Estimated by a model fitted to DFT

Q: What does ML-estimated HSE06 give for an interstitial Ni atom adjacent to the O vacancy in monoclinic gallia?
A: The binding energy (positive if they attract) (Fermi level at the conduction band's bottom) is 0.63 eV.

Q: What does surrogate HSE06 give for Sn on the Si site adjacent to Hf on the Si site in β-silicon nitride?
A: The binding energy (positive if they attract) (Hf_Si(0) + Sn_Si(0) → Hf_Si–Sn_Si(0)) is -0.1 eV.

Task: estimate the ML-estimated HSE06 result for an O-on-La antisite adjacent to Ni on the La site in rhombohedral lanthanum aluminum oxide.
Answer: binding energy (positive if they attract) (between neutral defects) 2.24 eV

Q: What does surrogate HSE06 give for Si on the B site adjacent to Na on the B site in cubic boron arsenide?
A: The binding energy (positive if they attract) (Na_B(-2) + Si_B(+1) → Na_B–Si_B(-1)) is 0.81 eV.

Q: What does surrogate HSE06 give for Mn on Hf's site next to Y on Hf's site in HfZrO4 (Pc) (an ordered alloy) (remark: shallow levels aren't counted)?
A: The transition level above valence band (+1/0) is 0.77 eV.

Q: What does ML-predicted HSE06 give for Mg on Si's site next to S on C's site in 4H-SiC (P63mc) (remark: shallow levels aren't counted)?
A: The transition level above valence band (+1/0) is 0.34 eV.

Task: estimate the ML-estimated HSE06 result for the N self-interstitial adjacent to Li on the Al site in wurtzite aluminum nitride.
Answer: binding energy (positive if they attract) (Li_Al(0) + N_i(+2) → Li_Al–N_i(+2)) 3.26 eV

Q: What does estimated HSE06 give for a N-on-Ga antisite adjacent to As on the N site in wurtzite gallium(III) nitride (P6_3mc, hexagonal) (remark: shallow levels aren't counted)?
A: The transition level above valence band (+1/0) is 1.66 eV.

Q: What does ML-predicted r2SCAN give for Ge_i migration in tetragonal zirconium oxide (P4_2/nmc, tetragonal) (tetragonal, q=0)?
A: The migration barrier is 1.51 eV.

Task: estimate the ML-HSE06 result for an interstitial H atom adjacent to an interstitial Cl atom in cubic carbon (Fd-3m, cubic).
Answer: binding energy (positive if they attract) (Fermi level at the valence band's top) 0.06 eV

Task: estimate the ML-predicted HSE06 result for Mg on the Zn site adjacent to La on the Ga site in monoclinic IGZO (P2/m, monoclinic) (alloy with ordered site occupancy).
Answer: binding energy (positive if they attract) (La_Ga(+2) + Mg_Zn(0) → La_Ga–Mg_Zn(+2)) 0.04 eV

Q: What does surrogate HSE06 give for K on the Si site adjacent to As on the Si site in α-quartz silicon dioxide (remark: shallow levels aren't counted)?
A: The transition level above valence band (-1/-2) is 3.02 eV.